These calculated values have been blurred a little, so none is exact.

In the approximate r²SCAN description of vacancy-mediated magnesium diffusion on the hafnium sublattice in monoclinic HfO2 (#14, 6- charge state) (remark: The guest and the vacancy have formal charges of one sign, so they may repel, and be kept together only by the definition), the activation barrier for 3D migration (upper bound) is 3.7 eV.
We report the approximate r²SCAN activation barrier for 3D migration (upper bound) for silver hopping between interstitial positions in tetragonal SnO (#129, 1+ charge state) as about 2.50 eV.
The approximate r²SCAN data give the activation barrier for 3D migration (upper bound) for vacancy-mediated oxygen diffusion on the nitrogen sublattice in β-Si3N4 (#176, 2+ charge state) (remark: At the highest saddle the closed shell isn't the lowest electronic state) as 6.07 eV.
Going by approximate r²SCAN, the upper limit of the migration energy within the (0 1 0) plane for nitrogen hopping between interstitial positions in ordered ferroelectric Hf0.5Zr0.5O2 (#7, 3- charge state) should be 0.99 eV.
Modelling platinum hopping between interstitial positions in zircon-type ZrSiO4 (#141, neutral charge state) with approximate r²SCAN, one finds that the activation barrier for 3D migration (upper bound) is about 2.62 eV.
Checked the approximate r²SCAN activation barrier for 3D migration (upper bound) for Mn migration by the interstitial mechanism in ZrSiO4 (I41/amd, zircon-type, charge 0, unpaired electrons: 3) and got about 2.61 eV.
The approximate r²SCAN prediction for the activation barrier for 3D migration (upper bound) of hafnium hopping between interstitial positions in rutile TiO2 (#136, 4+ charge state) (remark: In r2SCAN a form with the displaced host atom further from the guest, or the host further rearranged, lies up to 0.6 eV below the lowest compact form) is about 1.44 eV.
